Rough figures, taken from calculations and perturbed at random

{"compound": "polar orthorhombic HfO2", "system": "Ti on the Hf sublattice as a nearest neighbour of the Mg_Hf substitutional defect", "method": "approximate HSE06", "remark": "Mg_Hf–Ti_Hf(-4) may not be converged", "Fermi-level-dependent binding energy at the conduction band's bottom [eV]": -0.61}